The numbers that follow are not calculations or measurements: all are machine-learned estimates of what the specified method would give. Some random noise has been added.

Checked the ML-predicted HSE06 binding energy (neutral pair relative to its separate neutral parts, positive if bound) for the V_Se defect and an interstitial C atom in adjacent positions in the ZnSe (F-43m) lattice and got 4.36 eV.
The ML-predicted HSE06 value of the neutral-state binding energy for substitutional vanadium on the Ce site and the Fe interstitial on neighbouring sites in CeO2 (Fm-3m) is 3.3 eV.
Within ML-predicted HSE06, the binding energy (separated minus paired, all defects neutral) for the Ta_i defect directly beside an extra N atom between lattice sites in ZrSiO4 comes to about 5.6 eV.
Applied to a defect pair in In2O3 (Ia-3) with the Zn interstitial next to Si substituting for O, ML-predicted HSE06 gives the pair binding energy (neutral charge states, negative if unbound) as 1.3 eV.
